Estimates, from a fitted model

For each compound: ML-estimated band gap [eV]; ML-estimated dielectric constant
Na3ZnB4.95Ca0.05O10: 3.21 6.0
Sr3Sb2Te3Se3: 0.91 34
BaHo$_2$BeO$_5$: 5.54 18
K$_3$SrMnN$_3$: 0.86 11
K$_3$Sb$_2$AsSe$_{11}$: 1.64 13
MgCu$_2$Si$_{0.95}$Ge$_{0.05}$S$_4$: 3.14 7.9
KGaS$_2$: 3.65 9
MgTiTa2O8: 3.70 28
BRhO3: 2.46 8
Rb2Cu0.02Co0.98Se2: 1.97 7.4
Y$_2$MnCoSe$_6$: 0.75 17
Tm$_{0.3}$Lu$_{0.7}$VO$_4$: 3.65 11
Sm$_3$Te$_{3.8}$S$_{0.2}$: 0.88 21
FeBiAsS$_4$: 0.95 26
YO$_{1.4}$H$_{0.05}$Cl$_{0.15}$: 5.67 13
Cu2CdTi0.08Sn0.92O4 (space group I-42m): 1.60 11